Read every value below as a machine-learned estimate of what the stated method would give, not as a calculation or measurement. Some random noise has been added.

Next is a dopant-vacancy complex of composition N3V in diamond-cubic Ge (Fd-3m) after capturing an interstitial Li atom, where ML-predicted HSE06 puts the interstitial binding energy (relative to the existing neutral cluster and a distant neutral interstitial, positive if bound) at about 2.12 eV.
The binding energy Eb (neutral pair from neutral constituents, positive = bound) that ML-predicted HSE06 assigns to the Zn–B complex (Zn_i–B_Ge) in zinc-blende SiGe (an ordered alloy) is 0.71 eV.
Modelling interstitial B next to interstitial Cr in zinc-blende SiGe (F-43m, an ordered alloy) with ML-predicted HSE06, one finds that the complex binding energy (neutral defects, energy cost of separating the pair) is about 1.9 eV.
At the ML-predicted HSE06 level, the stepwise interstitial binding energy for the complex formed when Zr at an interstitial site joins a monovacancy with one S substituted in its first shell in diamond-cubic Ge (Fd-3m) (remark: all defects neutral) is about 3.4 eV.
Entry for the defect in elemental silicon (Si) made by adding the Nb_i defect to a cluster of two As substituted next to a vacancy (remark: all defects neutral): ML-predicted HSE06 interstitial-to-cluster binding energy = 2.28 eV.
Turning to Cu at an interstitial site added to a vacancy with four Sn on neighbouring lattice sites in diamond-cubic germanium (Fd-3m, #227), the ML-predicted HSE06 interstitial binding energy (relative to the existing neutral cluster and a distant neutral interstitial, positive if bound) amounts to 1.6 eV.
If ML-predicted HSE06 is used for Sc on Si's site next to interstitial Li in diamond cubic Si (Fd-3m), the resulting association energy (energy cost of separating the pair) for neutral pair from neutral constituents is 1.3 eV.
For a system consisting of the complex formed when interstitial Ag joins a complex of one vacancy and two Zn on adjoining lattice sites in diamond-cubic germanium (Fd-3m) (remark: all defects neutral), the ML-predicted HSE06 stepwise interstitial binding energy is 2.9 eV.
With ML-predicted HSE06, the attachment energy (one extra neutral interstitial joining a neutral cluster, positive if bound) for interstitial B held at a vacancy with three Al on neighbouring lattice sites in diamond-cubic Ge is about 4.9 eV.
The table lists the ML-predicted HSE06 binding energy of the complex for neutral pair from neutral constituents (energy released on pairing) for the Nb-Nb pair (Nb_Si–Nb_i) in diamond cubic Si (Fd-3m) as 1.86 eV.
According to ML-predicted HSE06, the total cluster binding energy for the B3ZnV cluster in diamond-cubic germanium (Fd-3m) (remark: all defects neutral) equals 0.82 eV.
Turning to W_Ge–Bi_Ge in diamond-cubic germanium, the ML-predicted HSE06 complex binding energy (neutral defects, energy released on pairing) amounts to 0.7 eV.
If you need the complex binding energy (neutral defects, positive = bound) for the Pt(Ge)–Ni(i) complex in zinc-blende Si0.5Ge0.5 (ordered mixed crystal), ML-predicted HSE06 gives 1.5 eV.
Here the pair binding energy (positive = bound) for neutral defects for a tantalum–fluorine defect pair (Taᵢ–Fᵢ) in zincblende Si₀.₅Ge₀.₅ (F4̄3m, ordered alloy phase) is given by ML-predicted HSE06 as 1.5 eV.
Our ML-predicted HSE06 estimate of the binding energy (positive if they attract) (between neutral defects) for the tungsten–zinc complex (W_i–Zn_Si) in zinc-blende Si0.5Ge0.5 (an ordered alloy) is about 1.9 eV.
ML-predicted HSE06 association energy (isolated defects minus complex) for neutral pair from neutral constituents for a W interstitial defect adjacent to a Pt interstitial defect (W_i–Pt_i) in zinc-blende SiGe (F-43m, alloy with ordered site occupancy): 1.3 eV.
For the complex formed by interstitial Pd and interstitial Zn (Pdᵢ–Znᵢ) in zinc blende SiGe (#216, modeled as an ordered alloy), the ML-predicted HSE06 binding energy (positive if they attract) (between neutral defects) is 0.65 eV.
In ML-predicted HSE06, the association energy (isolated defects minus complex) for neutral defects associated with Pd on Ge's site next to Re on Ge's site in zinc-blende SiGe (F-43m, an ordered alloy) is 0.14 eV.
